Values estimated by a neural network (not first-principles results):

MnNi6Ge6 (space group P1)
functional: ML-r²SCAN
formation enthalpy: -0.20 eV/atom

Rb₂HgBr₂F₂ (space group I4/mmm)
functional: ML-r2SCAN+rVV10
estimated E_g: 2.40 eV